Rough figures, taken from calculations and perturbed at random

Compound; Symmetry; System; Functional; Remark; Result
ZnO; P63mc; C migration by the vacancy mechanism, wurtzite, on O's site, paired with a vacancy of O, charge 0; approximate r2SCAN; -; migration barrier (in all three dimensions) 1.92 eV
Y2O3; Ia-3; N migration by the vacancy mechanism, bixbyite, on O's site, paired with a vacancy of O, charge +1; approximate HSE06; -; migration barrier (in all three dimensions) 1.73 eV
trigonal germanium(IV) oxide (GeO₂); P3₁21; Sᵢ migration, α-quartz, net charge 0; approximate r2SCAN; -; migration barrier (along [0 0 1]) 0.69 eV
In2O3; Ia-3; Au migration by the interstitial mechanism, bixbyite, charge +3; approximate HSE06; -; migration barrier (in all three dimensions) 1.53 eV
cubic cadmium(II) telluride (CdTe); F4̄3m; Oᵢ migration, zinc-blende, net charge 0; approximate HSE06; -; migration barrier (in all three dimensions) 1.2 eV
cubic wolfram (W); Im3̄m; V(W)-mediated Zr(W) diffusion, bcc; approximate r2SCAN; -; migration barrier (in all three dimensions) 1.53 eV
rhombohedral aluminum(III) oxide (Al₂O₃); R3̄c; Brᵢ migration, corundum, singly positive; approximate r2SCAN; -; migration barrier (in all three dimensions) 1.8 eV
trigonal lanthanum sesquioxide (La₂O₃); P3̄m1; Crᵢ migration, hexagonal, triply positive, unpaired electrons: 3; approximate HSE06; The lowest form's or the saddle's largest moves, in the smaller cell and then in HSE06, add up to over 0.8 Å, so HSE06's value is less sure; migration barrier (within the (0 0 1) plane) 1.17 eV
hexagonal trisilicon tetranitride (Si₃N₄); P6₃/m; Bᵢ migration, β-phase, singly negative; approximate HSE06; -; migration barrier (along [0 0 1]) 0.94 eV
cubic indium monophosphide (InP); F4̄3m; Mnᵢ migration, zinc-blende, doubly positive, unpaired electrons: 5; approximate r2SCAN; -; migration barrier (in all three dimensions) 1.07 eV
cubic zinc telluride (ZnTe); F4̄3m; Ptᵢ migration, zinc-blende, net charge 0; approximate r2SCAN; -; migration barrier (in all three dimensions) 0.25 eV
cubic scandium sesquioxide (Sc₂O₃); Ia3̄; Tiᵢ migration, bixbyite, doubly positive, unpaired electrons: 2; approximate HSE06; -; migration barrier (in all three dimensions) 1.98 eV
hexagonal carborundum (SiC); P6₃mc; V(Si)-mediated Sn(Si) diffusion, 4H, net charge 0, unpaired electrons: 2; approximate HSE06; -; migration barrier (within the (0 0 1) plane) 6.51 eV
AlAs; F-43m; Ca migration by the vacancy mechanism, zinc-blende, on Al's site, paired with a vacancy of Al, charge -4; approximate r2SCAN; "The guest and the vacancy have formal charges of one sign, so they may repel, and be kept together only by the definition; In r2SCAN a form with the empty site further from the guest, or the host further rearranged, lies up to 0.1 eV below the lowest compact form; The r2SCAN search in 216 sites also met a path whose top is at only about 1.5 eV"; migration barrier (in all three dimensions) 2.11 eV
monoclinic zirconium(IV) oxide (ZrO₂); P2₁/c; Snᵢ migration, monoclinic, net charge 0; approximate HSE06; -; migration barrier (along [1 0 1]) 1.71 eV
Ru; P63/mmc; Ni migration by the vacancy mechanism, hcp, on Ru's site, paired with a vacancy of Ru; approximate r2SCAN; -; migration barrier (in all three dimensions) 2.15 eV
cubic titanium(IV) carbide (TiC); Fm3̄m; V(Ti)-mediated Ru(Ti) diffusion, rock-salt; approximate r2SCAN; "The search reached its limit of time before it had tried every likely hop, so a lower path is likelier than usual; The C atoms round a vacancy of Ti can bond to each other in many ways, of which a search meets only some"; migration barrier (in all three dimensions) 5.03 eV
NiSi2; Fm-3m; Ge migration by the vacancy mechanism, fluorite-type, on Ni's site, paired with a vacancy of Ni; approximate r2SCAN; In r2SCAN the search met a form with two or more host atoms on other elements' sites, 3.1 eV under the path's top; migration barrier (in all three dimensions) 2.89 eV
hexagonal tungsten(IV) selenide (WSe₂); P6₃/mmc; Moᵢ migration, bulk 2H, doubly positive, unpaired electrons: 4; approximate HSE06; r2SCAN's barrier changed by -0.13 eV from the smaller supercell to the larger, so it may not be converged in the cell's size; migration barrier (within the (0 0 1) plane) 0.55 eV
cubic boron monoarsenide (BAs); F4̄3m; Crᵢ migration, zinc-blende, net charge 0; approximate r2SCAN; "At the highest saddle the closed shell isn't the lowest electronic state; If the spin changes on the way, to 4 unpaired electrons, the barrier in r2SCAN could be as low as 1.86 eV; If the spin changes on the way, to 4 unpaired electrons, the barrier in HSE06 could be as low as 1.51 eV; If the spin changes on the way, to 2 unpaired electrons, the barrier in r2SCAN in the smaller cell could be as low as 2.58 eV"; migration barrier (in all three dimensions) 3.31 eV
C; Fd-3m; Pd migration by the interstitial mechanism, diamond-cubic, charge 0; approximate HSE06; -; migration barrier (in all three dimensions) 3.43 eV
monoclinic gallium sesquioxide (Ga₂O₃); C2/m; Laᵢ migration, β-phase, triply positive; approximate HSE06; "r2SCAN's barrier changed by +0.32 eV from the smaller supercell to the larger, so it may not be converged in the cell's size; In r2SCAN a form with the displaced host atom further from the guest, or the host further rearranged, lies up to 0.8 eV below the lowest compact form; The r2SCAN search in 90 sites also met a path whose top is at only about 1.1 eV"; migration barrier (along [0 1 0]) 2.38 eV
hexagonal tungsten(IV) sulfide (WS₂); P6₃/mmc; Znᵢ migration, bulk 2H, net charge 0; approximate HSE06; -; migration barrier (within the (0 0 1) plane) 1.58 eV
GaP; F-43m; H migration by the interstitial mechanism, zinc-blende, charge -1; approximate r2SCAN; -; migration barrier (in all three dimensions) 1.18 eV